Surrogate-model predictions

At the ML-estimated r2SCAN+rVV10 level, the Y-terminated YB2(0001)/Rh(111) interface (remark: this method has passed no lab check, and failed one on pairs that react) shows a reversible work per unit area to separate the interface into two free surfaces of 4.3 J/m². At the ML-estimated r2SCAN+rVV10 level, P42/mnm CoGa3(001) on Fd-3m Si(100) (remark: this method failed a lab check: work of separation) shows a work per unit area to separate the interface into two free surfaces of 2.5 J/m². According to ML-estimated r2SCAN+rVV10, YSi(010)/BaMg2P2(10-11) (remark: this method failed a lab check: work of separation) has a work per unit area to separate the interface into two free surfaces of 1.2 J/m². According to ML-estimated r2SCAN+rVV10, Fm-3m CoSi2(111) on I4/mmm NbGa3(101) has a work per unit area to separate the interface into two free surfaces of 2.9 J/m².